Surrogate-model predictions

compound, symmetry, system, method, result
"Hf0.5Zr0.5O2 in hafnia's polar orthorhombic form, with Hf and Zr in alternate (001) planes", -, B on Hf's site next to Y on Zr's site, ML-predicted HSE06, neutral-state association energy 1.4 eV
monoclinic ZrO2, P21/c, interstitial Fe next to interstitial Zr, surrogate HSE06, fixed-charge binding energy (q = +2) 0.63 eV
wurtzite GaN, P63mc, La on Ga's site next to interstitial Na, ML-HSE06, binding energy (Fermi level at the valence band's top) 0 eV
Si-I, -, complex formed by a substitutional As atom and interstitial vanadium, ML-estimated DFT-HSE06, binding energy of the complex (positive = bound) for As_Si• + vanadiumᵢ× ⇌ (As_Si–vanadiumᵢ)• 0.16 eV
zinc-blende GaP, -, first-neighbour pair formed by Sc on the Ga sublattice and the N-on-P substitution, ML-estimated HSE06, binding energy (positive if they attract) (between neutral defects) 0.47 eV
cubic Sc2O3, Ia-3, one In atom in place of a host Sc atom immediately neighbouring Mg on the Sc sublattice, ML-HSE06, binding energy (positive if they attract) (Fermi level at the conduction band's bottom) -0.32 eV
InGaZnO4, P2/m, "complex of Na replacing an In atom and Ti on the Ga site, an ordered alloy", estimated HSE06, E_B (neutral) 2.89 eV
4H-SiC, -, Zn at a site normally held by Si with substitutional Se on the C site as its nearest neighbour, ML-HSE06, binding energy of the neutral pair 6.31 eV
monoclinic HfO2, No. 14, vanadium interstitial adjacent to a chromium interstitial, ML-HSE, pairing energy (positive means attraction) for Cr(i)• + vanadium(i)•• → (Cr(i)-vanadium(i))••• 0.03 eV
bulk 2H-MoS2, -, 1NN complex of the S vacancy with a single Nb atom replacing Mo, ML-estimated HSE06, binding energy (positive if they attract) (between neutral defects) 0.06 eV
monoclinic Ga2O3, -, F at a site normally held by O next to an extra Fe atom between lattice sites, estimated HSE06, fixed-charge binding energy (q = +2) -0.45 eV
litharge-type SnO, -, C substituting for O paired with a Sn vacancy, ML-HSE06, binding energy (attraction positive) for C_O(+4) + v_Sn(-2) + h⁺ → C_O–v_Sn(+3) 4.01 eV
h-BN, P63/mmc, N on the B sublattice paired with Li occupying one B site at nearest-neighbour distance, surrogate HSE06, binding energy associated with Li_B(0) + N_B(+1) → Li_B–N_B(+1) 2.47 eV
ceria (CeO2), -, complex of C replacing an O atom and a Mn_Ce substitution, ML-HSE06, binding energy of the +3 complex 3.09 eV
zinc-blende InP, -, 1NN complex of O occupying one P site with the Li_i defect, estimated HSE06, energy gain upon O_P(0) + Li_i(+1) + e⁻ → O_P–Li_i(0) 0.58 eV
wurtzite ZnO, -, Ag on Zn's site next to interstitial Co, ML-estimated HSE06, complex binding energy with E_F at mid-gap 1.53 eV
rutile GeO2, P42/mnm, complex of As at a Ge site and Te on the O site, ML-estimated HSE06, "energy lowering upon pairing, As_Ge(+1) + Te_O(+1) → As_Ge–Te_O(+2) -0.11 eV"
alpha-quartz SiO2, -, Ge on Si's site next to Li on Si's site, surrogate HSE06, neutral-state association energy 0.57 eV
bixbyite In2O3, Ia-3, Ga_In-V_O complex, ML-predicted HSE06, binding energy when E_F lies at the conduction band's bottom 0.41 eV
θ-Al2O3, -, Mo_Al substitutional defect adjacent to an extra Mn atom between lattice sites, surrogate HSE06, binding energy when E_F lies at the conduction band's bottom 1.24 eV
germanium, -, P_Ge-Pt_Ge pair, ML-HSE06, neutral complex dissociation energy 0.93 eV
w-AlN, -, O_N-Na_i pair, ML-predicted HSE06, binding energy with pair and constituents neutral 2.01 eV
zinc-blende GaAs, F-43m, vacancy on the Ga sublattice as a nearest neighbour of a single As atom replacing Ga, estimated HSE06, neutral binding energy 1.97 eV
β-Si3N4, -, nearest-neighbour configuration of one H atom in an interstitial position and the S_N substitutional defect, ML-estimated HSE06, binding energy for S_N(+1) + H_i(-1) → S_N–H_i(0) 1.5 eV
ZrSiO4, I41/amd, Nb atom occupying a Zr site next to interstitial Cl, surrogate HSE06, charge-conserving binding energy for Nb_Zr(0) + Cl_i(-1) → Nb_Zr–Cl_i(-1) 0.65 eV
hexagonal La2O3, -, one Ge atom in place of a host La atom next to the Be-on-La substitution, ML-estimated HSE06, stabilization energy of the pair in Be_La(-2) + Ge_La(-3) → Be_La–Ge_La(-5) -0.06 eV
Si2N2O, Cmc21, C on O's site next to P on Si's site, ML-estimated HSE06, binding energy (positive if they attract) (Fermi level at the conduction band's bottom) -1.37 eV
zinc-blende AlAs, F-43m, C on As's site next to interstitial Li, ML-predicted HSE06, binding energy (positive if they attract) (C_As(-1) + Li_i(+1) → C_As–Li_i(0)) 0.43 eV
bulk 2H-WS2, -, Be substituting for W immediately neighbouring the Li_i defect, ML-HSE06, binding energy for E_F pinned at the conduction band's bottom 1.77 eV
cubic Y2O3, Ia-3, 1NN complex of the B_Y substitutional defect with substitutional P on the O site, surrogate HSE06, fixed-charge binding energy (q = 0) 1.83 eV
"SiGe, ordered as zinc blende (the real alloy is random)", -, vacancy on the Si site beside Ni at a Si site, ML-estimated HSE06, binding energy when E_F lies at the conduction band's bottom -0.1 eV
zinc-blende CdTe, -, Y occupying one Cd site and a single Mg atom replacing Cd side by side, ML-estimated HSE06, binding energy evaluated at the valence band's top 0.04 eV